Learned estimates of DFT results for known or invented materials (not simulated directly)

Formula; Symmetry; Theory; Predicted electronic band gap [eV]
CsAlTe2; C2/c; ML-HSE06; 2.96
BaInI3; #176; ML-HSE06; 3.08